A fitted model's guesses for real and hypothetical materials (not first-principles results).

ML-r2SCAN predicts that B$_8$Cr$_{15}$Ge$_3$Mn$_8$Si$_2$ in Cmc2$_1$, no. 36 has an energy of formation of -0.23 eV per atom.